# Machine-learning estimates for known or invented materials (not calculations)

We ran ML-DFT-r2SCAN on the a-SiO<sub>2</sub>/a-HfO<sub>2</sub> interface with TaO_x interlayer (Ta dose 3.6×10¹⁴ cm⁻²) (remark: a learned potential made the glass; this method failed a lab check; the HfO2 is largely crystalline) and found that its threshold shift is -0.220 V.

When amorphous SiO2/HfO2 with an oxide layer of 50% Be and 50% Ga is calculated with ML-DFT-r2SCAN (remark: a learned potential made the glass; this method failed a lab check; the HfO2 is largely crystalline), the threshold shift is 0.127 V.